A fitted model's guesses.

According to ML-r²SCAN+rVV10 with HSE06 band edges, a film of tetragonal Na3PaF8(001) on cubic Ge(100), coincidence cell 2 has a valence band offset of Na3PaF8 with respect to Ge of -5.15 eV.